Machine-learning estimates for materials that may not exist (not first-principles results).

Crystal & Space group & System & Method & Lattice thermal diffusivity [mm²/s] \\
\hline
Ca4Ti3O10 & Pbca & at 300 K & ML-r²SCAN & 0.86 \\
K2ReO3 & P63/mcm & at 300 K & ML-r²SCAN & 0.78 \\
Na$_3$AsSe$_3$ & P2$_1$3, cubic & temperature: 300 K & ML-r2SCAN+rVV10 & 0.324 \\
ScWN$_3$ & Cmcm, orthorhombic & temperature: 300 K & ML-r²SCAN & 6.2 \\
Ba3Ta2O8 & R-3m & at 300 K & ML-r²SCAN & 0.58 \\
LaMnIrO6 & P-31c & at 300 K & ML-r²SCAN & 2.01 \\
K$_2$Na$_2$Eu$_4$Ta$_2$O$_{13}$ & C2/c, monoclinic & temperature: 300 K & ML-r²SCAN & 1.06 \\
SnAgY₃S₇ & P6₃ & at T = 300 K & ML-r²SCAN & 0.59 \\
CaTe$_2$ & Pa-3, cubic & temperature: 300 K & ML-r²SCAN & 1.06 \\
Tl$_2$SeO$_3$ & P-3, trigonal & temperature: 300 K & ML-r²SCAN & 0.337 \\
La$_2$WO$_6$ & P-31m, trigonal & temperature: 300 K & ML-r²SCAN & 1.27 \\
Cd$_3$Si$_8$Ge$_3$Se$_{24}$ & P6$_3$, hexagonal & temperature: 300 K & ML-r2SCAN+rVV10 & 0.53 \\
Na$_2$PtS$_3$ & C2/m, monoclinic & temperature: 300 K & ML-r2SCAN+rVV10 & 2.29 \\
MgSc$_4$ZnO$_8$ & I-4m2, tetragonal & temperature: 300 K & ML-r2SCAN+U & 5.3 \\
NiCoAs$_4$O$_{12}$ & C2/c, monoclinic & temperature: 300 K & ML-r2SCAN+U & 1.89 \\
CaGe3BiO6 & C2/m & at 300 K & ML-r²SCAN & 1.21 \\